ML-r2SCAN meta-GGA predicts that a RbHf5N6(01-11) slab [P-3m1, #164] has a surface energy of 1.23 J/m2.
ML-r2SCAN meta-GGA predicts that a Fe4MnRh3(321) slab [Im-3m, #229] has a surface energy of 2.37 J/m2.
ML-r2SCAN+rVV10 predicts that a La4RuTe3(211) slab [I-43m, #217] has a surface energy of 0.84 J/m2.
ML-r2SCAN+rVV10 predicts that an orthorhombic yttrium monoaluminate(100) slab has a surface energy of 1.94 J/m2.
ML-r2SCAN meta-GGA gives a Ba2AgAu3(133) slab [Fmmm, #69] a surface energy of 0.57 J/m2.
ML-r2SCAN meta-GGA gives the (001) surface of Mg5CSe3S [P21] a surface energy of 0.52 J/m2.
ML-r2SCAN+rVV10 gives a Ti2Te3(11-1) slab [P21/m, #11] a surface energy of 0.43 J/m2.
ML-r2SCAN meta-GGA predicts that a diindium tritelluride(112) slab [Pnma, #62] has a surface energy of 0.23 J/m2.
ML-r2SCAN+rVV10 gives a Na2BeH4(001) slab [Pnma, #62] a surface energy of 0.41 J/m2.
ML-r2SCAN meta-GGA predicts that a lanthanum gallium oxide(01-12) slab [R3c, #161] has a surface energy of 1.29 J/m2.
ML-r2SCAN meta-GGA gives the (001) surface of Zn4AgAl5O12 [Pm] a surface energy of 1.13 J/m2.
ML-r2SCAN meta-GGA predicts that an Y3Co7Ge2(01-15) slab [R-3m, #166] has a surface energy of 1.63 J/m2.
ML-r2SCAN meta-GGA gives a Ba6Nb2O11(01-1) slab [P1, #1] a surface energy of 0.76 J/m2.
ML-r2SCAN meta-GGA gives a RaSb2(101) slab [Pnnm, #58] a surface energy of 0.33 J/m2.
ML-r2SCAN meta-GGA predicts that the (112) surface of AgHgSeCl [P4/mmm] has a surface energy of 0.20 J/m2.
ML-r2SCAN meta-GGA gives a Pt2Cu3Zn6(1-34) slab [P1, #1] a surface energy of 1.28 J/m2.